# A fitted model's guesses for possibly hypothetical materials (not calculations)

ML-DD-RSH-CAM gives an arsenic monovacancy (V_As) in CdMgSi₂As₄ (I4̄) (remark: further charges may be stable) a (+1/0) defect level above the top of the valence band of 0.63 eV.